silver tetrachlorogallate (space group P6322), substitutional La impurity at the Cl site (LaCl) by ML-r2SCAN with HSE06 band edges (remark: further charges may be stable) => transition level above valence band (0/-1) 3.19 eV
Zr2Pb2SN4O (space group P63/mmc), In on Zr's site by ML-r2SCAN with HSE06 band edges (remark: further charges may be stable) => transition level above valence band (0/-1) 0.00 eV
ordered In0.5Ga0.5P (space group P-4m2), substitutional Cr impurity at the Ga site (CrGa) by ML-HSE06 hybrid DFT (remark: further charges may be stable) => transition level above valence band (0/-1) 0.78 eV
Sb2TeSe2 (space group R3m), P on Se's site by ML-HSE06 hybrid DFT (remark: further charges may be stable) => transition level above valence band (0/-1) 0.00 eV
Ge1 K3 Te3 (space group C2/m), vacant Te site (VTe) by ML-DD-RSH-CAM (remark: further charges may be stable) => transition level above valence band (0/-1) 2.38 eV
Bi1 Sb1 Se4 (space group I41/acd), substitutional C impurity at the Bi site (CBi) by ML-r2SCAN+rVV10 with HSE06 band edges (remark: further charges may be stable) => transition level above valence band (0/-1) 0.36 eV
SiS2 (space group I-42d), B on Si's site by ML-HSE06 hybrid DFT (remark: further charges may be stable) => transition level above valence band (0/-1) 0.90 eV
ordered In0.75Al0.25P (space group P-43m), substitutional Mg impurity at the Al site (MgAl) by ML-DD-RSH-CAM (remark: further charges may be stable) => transition level above valence band (0/-1) 0.07 eV
Ga2O3 (space group Pbcn), N on O's site by ML-r2SCAN with HSE06 band edges (remark: further charges may be stable) => transition level above valence band (0/-1) 2.25 eV
calcium magnesium cadmium telluride (CaMgCd4Te6) (space group C2/m), antisite Cd on the Te sublattice (CdTe) by ML-HSE06 hybrid DFT (remark: further charges may be stable) => transition level above valence band (0/-1) 1.61 eV
Cd4S3Se (space group P-43m), As on S's site by ML-r2SCAN+rVV10 with HSE06 band edges (remark: further charges may be stable) => transition level above valence band (0/-1) 0.99 eV
indium(III) antimonide (space group P63mc), substitutional Mg impurity at the In site (MgIn) by ML-DD-RSH-CAM (remark: further charges may be stable) => transition level above valence band (0/-1) 0.02 eV
O11 Ta2 Te2 (space group P21/c), substitutional Sb impurity at the O site (SbO) by ML-DD-RSH-CAM (remark: further charges may be stable) => transition level above valence band (0/-1) 4.14 eV
yttrium gallium nitride (YGa7N8) (space group Cm), antisite N on the Ga sublattice (NGa) by ML-r2SCAN with HSE06 band edges (remark: further charges may be stable) => transition level above valence band (0/-1) 2.25 eV
barium monoselenide (space group Fm-3m), substitutional P impurity at the Se site (PSe) by ML-HSE06 hybrid DFT (remark: further charges may be stable) => transition level above valence band (0/-1) 1.40 eV
B1 Fr1 Se3 (space group P21/c), interstitial H (H_{i}) by ML-DD-RSH-CAM (remark: further charges may be stable) => transition level above valence band (0/-1) 1.43 eV
O7 Si2 W1 (space group Pa-3), vacant W site (VW) by ML-HSE06 hybrid DFT (remark: further charges may be stable) => transition level above valence band (0/-1) 2.21 eV
Mn1 S1 Se1 (space group P63mc), substitutional Re impurity at the Mn site (ReMn) by ML-r2SCAN+rVV10 with HSE06 band edges (remark: further charges may be stable) => transition level above valence band (0/-1) 0.62 eV
La1 N3 Si1 (space group P-43m), substitutional C impurity at the N site (CN) by ML-r2SCAN with HSE06 band edges (remark: further charges may be stable) => transition level above valence band (0/-1) 1.26 eV
nickel(IV) oxide (space group P-3m1), substitutional Cl impurity at the O site (ClO) by ML-HSE06 hybrid DFT (remark: further charges may be stable) => transition level above valence band (0/-1) 1.97 eV
Ca4 Ga2 O12 Pa1 Ta1 (space group P-1), interstitial Ca (Ca_{i}) by ML-DD-RSH-CAM (remark: further charges may be stable) => transition level above valence band (0/-1) 5.56 eV
Ga5P3Se3 (space group Pmm2), Se on Ga's site by ML-DD-RSH-CAM (remark: further charges may be stable) => transition level above valence band (0/-1) 0.45 eV
beryllium sulphide (space group F-43m), substitutional Cl impurity at the S site (ClS) by ML-HSE06 hybrid DFT (remark: further charges may be stable) => transition level above valence band (0/-1) 4.20 eV
germanium oxide (space group P42/mnm), substitutional N impurity at the O site (NO) by ML-HSE06 hybrid DFT (remark: further charges may be stable) => transition level above valence band (0/-1) 2.25 eV
calcium beryllium sulfide (CaBe2S3) (space group Cc), interstitial Be (Be_{i}) by ML-r2SCAN with HSE06 band edges (remark: further charges may be stable) => transition level above valence band (0/-1) 3.45 eV
Li2ScGaTe4 (space group I-4), Sc vacancy by ML-r2SCAN+rVV10 with HSE06 band edges (remark: further charges may be stable) => transition level above valence band (0/-1) 0.97 eV
indium(II) sulfide (space group R3m), vacant In site (VIn) by ML-r2SCAN+rVV10 with HSE06 band edges (remark: further charges may be stable) => transition level above valence band (0/-1) 0.20 eV
germanium(IV) sulfide (space group I-42d), antisite S on the Ge sublattice (SGe) by ML-DD-RSH-CAM (remark: further charges may be stable) => transition level above valence band (0/-1) 2.68 eV
LaAsO4 (space group P2/c), Mg on La's site by ML-DD-RSH-CAM (remark: further charges may be stable) => transition level above valence band (0/-1) 2.25 eV
As1 Cd1 P1 Si1 (space group I212121), vacant As site (VAs) by ML-DD-RSH-CAM (remark: further charges may be stable) => transition level above valence band (0/-1) 0.75 eV
Ge1 P3 Rb1 Si1 Sn1 (space group Cmc21), substitutional Sr impurity at the Rb site (SrRb) by ML-HSE06 hybrid DFT (remark: further charges may be stable) => transition level above valence band (0/-1) 1.52 eV
strontium aluminum antimonide (Sr3AlSb3) (space group Cmce), substitutional Rh impurity at the Sr site (RhSr) by ML-HSE06 hybrid DFT (remark: further charges may be stable) => transition level above valence band (0/-1) 0.51 eV